Neural-network predictions

[ML-r2SCAN+rVV10 with HSE06 band edges] Cu (111) on spinel-type MgGa₂O₄ (001): barrier height ΦBn = 1.66 eV
[ML-r2SCAN+rVV10 with HSE06 band edges] P63mc ZnO(11-20) on P63mc CdSe(10-10), fit 2: valence-band offset (ZnO minus CdSe) = -1.06 eV
[ML-r2SCAN+rVV10] Hg₄O₄Si (space group P4̄2₁c, #114) (remark: without LO-TO splitting): ω_max(Γ) = 944 1/cm
[ML-r2SCAN meta-GGA] FeRh5Ga4 (space group R-3m), (11-20) surface: E_vac − EF = 4.85 eV
[ML-r2SCAN+rVV10, quasi-harmonic to first order] FHOSn (space group C2/m, #12): r2SCAN-calculated average linear thermal expansivity at room temperature = 21.1 10⁻⁶/K
[ML-r2SCAN+rVV10] amorphous AgSi (atomic ratio Ag:Si = 88:12) (remark: a learned potential made the glass): energy of formation from the elements = 0.09 eV atom⁻¹
[ML-r2SCAN+rVV10 with HSE06 band edges] K(110) on Ga2O3(0001) (corundum structure): barrier height ΦBn = 0.32 eV
[ML-r2SCAN+rVV10] Sc2Nb2C3 (space group C2/m), (20-1) surface: γ_surf = 2.53 J m-2
[ML-r2SCAN+rVV10] Yb2RuH6 (space group P1), (1-11) surface: IP = 2.87 eV
[ML-HSE06 + SOC] junction between Ge and InₓGa₁₋ₓP (x = 0.375) on Si₀.₇₅Ge₀.₂₅(001) (remark: this method failed a lab check): conduction-band offset (In₀.₃₇₅Ga₀.₆₂₅P minus Ge) = 0.10 eV
[ML-r2SCAN with HSE06 band edges] ScNi₂Ga/β-Ga₂O₃ (100) interface (remark: this method failed a lab check): barrier height ΦBn = -0.01 eV
[ML-r2SCAN meta-GGA] Mn₇Pd₄Pt₃ (space group P2/m, #10): shear modulus G = 74 GPa